Machine-learning estimates, not calculations

compound & symmetry & system & method & remark & result \\
\hline
4H-SiC & P6$_{3}$mc, no. 186 & Ni–Au defect pair (Ni$_{\mathrm{i}}$–Au$_{\mathrm{C}}$) & estimated HSE06 & shallow levels aren't counted & acceptor ionization energy (0/1−) 1.58 eV \\
theta-Al2O3 & C2/m & C on Al's site next to Sc on Al's site & surrogate HSE06 & - & binding energy for C$_{\mathrm{Al}}^{1+}$ + Sc$_{\mathrm{Al}}^{0}$ → (C$_{\mathrm{Al}}$-Sc$_{\mathrm{Al}}$)$^{1+}$ (energy released on pairing) 0.29 eV \\
GaN & - & Na–Ni defect pair (Na$_{\mathrm{i}}$–Ni$_{\mathrm{Ga}}$) & estimated HSE06 & - & binding energy for Ni$_{\mathrm{Ga}}^{1-}$ + Na$_{\mathrm{i}}^{1+}$ → (Ni$_{\mathrm{Ga}}$-Na$_{\mathrm{i}}$)$^{0}$ (energy released on pairing) 0.66 eV \\
monoclinic ZrO2 & P21/c & Cu on Zr's site next to Mg on Zr's site & ML-estimated HSE06 & - & binding energy for Fermi level at the host's own trapped hole's level (energy released on pairing) 0.48 eV \\
m-HfO$_{2}$ & - & N–Te defect pair (N$_{\mathrm{i}}$–Te$_{\mathrm{O}}$) & ML-predicted HSE06 & shallow levels aren't counted & trap level E$_{t}$ − E$_{v}$ (8+/6+) 0.52 eV \\
hexagonal BN & - & Ti–P defect pair (Ti$_{\mathrm{B}}$–P$_{\mathrm{N}}$) & ML-predicted HSE06 & shallow levels aren't counted & trap level E$_{t}$ − E$_{v}$ (1+/0) 2.87 eV \\
alpha-quartz SiO$_{2}$ & - & Zr–Lu defect pair (Zr$_{\mathrm{Si}}$–Lu$_{\mathrm{Si}}$) & estimated HSE06 & - & binding energy for Lu$_{\mathrm{Si}}^{1-}$ + Zr$_{\mathrm{Si}}^{0}$ → (Lu$_{\mathrm{Si}}$-Zr$_{\mathrm{Si}}$)$^{1-}$ (energy released on pairing) -0.15 eV \\
ZnO & - & diffusion of O-site I via O vacancies, triply positive & surrogate r2SCAN & - & migration barrier 1.89 eV \\
GaAs & - & H–C defect pair (H$_{\mathrm{i}}$–C$_{\mathrm{Ga}}$) & surrogate HSE06 & - & binding energy for C$_{\mathrm{Ga}}^{1+}$ + H$_{\mathrm{i}}^{1-}$ → (C$_{\mathrm{Ga}}$-H$_{\mathrm{i}}$)$^{0}$ (energy released on pairing) 2.06 eV \\
AlN & - & Cl–Si defect pair (Cl$_{\mathrm{i}}$–Si$_{\mathrm{Al}}$) & ML-predicted HSE06 & - & binding energy for neutral pair from neutral constituents (energy released on pairing) 3.15 eV \\
C & Fd$\bar{3}$m, no. 227 & Li–P defect pair (Li$_{\mathrm{i}}$–P$_{\mathrm{C}}$) & ML-HSE06 & - & binding energy for P$_{\mathrm{C}}^{1+}$ + Li$_{\mathrm{i}}^{1+}$ → (P$_{\mathrm{C}}$-Li$_{\mathrm{i}}$)$^{2+}$ (energy released on pairing) -1.1 eV \\